Compound & Symmetry & Case & Functional & Result \\
\hline
AlB$_{2}$GaO$_{6}$ & C2/c & (22$\bar{1}$) face & ML-RPBE & adsorption energy of CO by RPBE -0.48 eV \\
CuTiTaO5 & Pnma & - & ML-DD-r2SCANH with spin-orbit coupling & estimated band gap 2.97 eV \\